Machine-learning estimates (not calculations).

Cd2SbAs3 [C2], (111) surface, from the bulk band edges / ML-HSE06 hybrid DFT / IP: 4.92 eV
K3Tl3Si2CS9 [P-1], (011) surface / ML-r2SCAN meta-GGA / IP: 4.73 eV
Ga₄NCo₅ [P4/mmm, tetragonal] / ML-r2SCAN, quasi-harmonic to first order / r²SCAN orientation-averaged coefficient of linear thermal expansion at room temperature: 12.1 ppm/K
Mg₂NF(101)/MoO₃(100) heterojunction / ML-r2SCAN+rVV10 with HSE06 band edges / valence band offset Ev(film) − Ev(substrate): 2.32 eV
barium telluride [Fm3̄m, cubic], iodine atom occupying a tellurium lattice site, at the chemical potential limit most favorable to the defect / ML-r2SCAN+rVV10 with HSE06 band edges (remark: further charges may be stable) / E_form (EF at midgap): -1.08 eV
amorphous SiO2/HfO2 with an oxide layer of 75% Sn and 25% Zr / ML-r2SCAN meta-GGA (remark: a learned potential made the glass; this method failed a lab check; the HfO2 is largely crystalline) / Vt shift: -0.057 V
amorphous As44S27Se29 / ML-r2SCAN+rVV10 (remark: a learned potential made the glass) / mass density ρm: 3.85 g/cm^3
KAl₅P₄Te₂ [I4̄m2, tetragonal] / ML-r2SCAN meta-GGA / bulk modulus K: 56 GPa